{"formula": "Mg2NpN3", "sg": "Immm", "xc": "ML-r2SCAN meta-GGA", "formation energy from the elements [eV atom⁻¹]": -1.21}
{"formula": "Fm-3m Al(111) on P-3m1 Ni2In3(10-10)", "xc": "ML-r²SCAN+rVV10", "remark": "this method failed a lab check", "separation work [J/m²]": 2.30}
{"formula": "TlSn2Sb", "sg": "Pmmn", "xc": "ML-r²SCAN+rVV10", "estimated Eg [eV]": 0.00}
{"formula": "Hf-Sc-Y-O glass (cation ratio Hf:Sc:Y = 86:9:5)", "xc": "ML-r²SCAN+rVV10", "remark": "a learned potential made the glass", "dens. [g cm⁻³]": 8.89}
{"formula": "ZrSiO4(101)–TiN(001) interface", "xc": "ML-r²SCAN+rVV10 with HSE06 band edges", "n-SBH [eV]": 2.11}
{"formula": "Cs3AcNb2O8", "sg": "P-3m1", "case": "(0001) surface", "xc": "ML-r2SCAN meta-GGA", "surface energy σ [J/m²]": 0.28}
{"formula": "amorphous Ge8Se69Te23", "xc": "ML-r²SCAN+rVV10", "remark": "a learned potential made the glass", "dens. [g cm⁻³]": 4.64}
{"formula": "MnGe3", "sg": "Cmcm", "case": "(151) surface", "xc": "ML-r2SCAN meta-GGA", "vacuum work function [eV]": 4.39}